Estimated by a model fitted to DFT

At the ML-predicted r2SCAN+rVV10 level, tetragonal molybdenum dioxide (001)/ε-Cu15Si4(100) shows a work of separation of 2 J/m².